Learned estimates of DFT results for materials that may not exist:

[ML-r2SCAN+rVV10] Se10W3 (C2): enthalpy of formation = -0.39 eV atom⁻¹